Approximate values from a learned model for materials that may not exist.

| crystal | symmetry | method | static relative permittivity |
|---|---|---|---|
| Cs3Ga2O22ScSe6 | P3m1 | ML-r2SCAN | 7.7 |
| CALYO (CaYAlO4) | Pca2_1 | ML-HSE06 | 14.1 |
| Ce6H5Na5O15Y4 | Immm | ML-r²SCAN+U and HSE06 | 19.7 |
| Co4Hf4MnN8O2 | P2_1/c | ML-r²SCAN+rVV10 and HSE06 | 26.7 |
| NaBN2H6 | Pc | ML-r2SCAN | 4.53 |
| Ba3O9Ru2Yb | P6_3/mmc | ML-PBEsol+U | 28.0 |
| Hf2PbO6 | P42/mnm | ML-HSE06 | 20.6 |
| caesium antimonide (Cs3Sb) | Fm-3m | ML-r²SCAN and r²SCAN+rVV10 | 16.6 |
| F5FeNi | P2_12_12_1 | ML-r2SCAN | 7.0 |
| Ag3F6Tl | P2_12_12 | ML-r2SCAN | 10.6 |
| FeK4Te3 | C2/c | ML-r²SCAN and r²SCAN+rVV10 | 7.4 |
| barium cerate (BaCeO3) | R-3c | ML-r²SCAN+U and HSE06 | 34.4 |
| Ca3Hf2O7 | Pnma | ML-r2SCAN | 26.2 |
| LuHfTaO3 | P-6 | ML-r2SCAN | 23.1 |
| CuLa3O5 | R3m | ML-r2SCAN | 18.2 |
| MgNi4O5 | P6_3/mmc | ML-r²SCAN+U, with HSE06's ε∞ | 11.1 |